Surrogate-model predictions

[surrogate DFT-HSE06] zinc-blende BAs [F-43m], tantalum hopping between interstitial positions, q = 0: migration barrier = 2.64 eV
[surrogate DFT-r2SCAN] fluorite-type CaF2 [Fm-3m], selenium hopping between interstitial positions, q = -2: migration barrier = 1.05 eV
[ML-estimated DFT-r2SCAN] tetragonal SrTiO3 [I4/mcm], indium hopping between interstitial positions, q = +1: migration barrier = 1.09 eV
[ML-predicted DFT-r2SCAN] wurtzite ZnO [P6_3mc], molybdenum hopping between interstitial positions, q = +3: migration barrier = 1.26 eV
[ML-estimated DFT-HSE06] rutile GeO2 [P4_2/mnm], migration of the Ga_Ge–Va_Ge pair, q = -5: migration barrier = 2.5 eV
[estimated DFT-r2SCAN] rhombohedral LaAlO3 [R-3c], cobalt hopping between interstitial positions, q = +3: migration barrier = 2.96 eV
[surrogate DFT-r2SCAN] wurtzite GaN [P6_3mc], oxygen hopping between interstitial positions, q = +2: migration barrier = 2.17 eV
[ML-estimated DFT-r2SCAN] 3C-SiC [F-43m], magnesium hopping between interstitial positions, q = +2: migration barrier = 2.41 eV
[ML-estimated DFT-r2SCAN] polar orthorhombic HfO2 [Pca2_1], iron hopping between interstitial positions, q = +2: migration barrier = 2.66 eV
[ML-estimated DFT-HSE06] zinc-blende ZnTe [F-43m], sulfur hopping between interstitial positions, q = +1: migration barrier = 0.71 eV
[ML-predicted DFT-HSE06] diamond-cubic Si [Fd-3m], migration of the Be_Si–Va_Si pair, q = +2: migration barrier = 1.59 eV
[ML-predicted DFT-r2SCAN] tetragonal ZrO2 [P4_2/nmc], migration of the Ti_Zr–Va_Zr pair, q = -4: migration barrier = 2.88 eV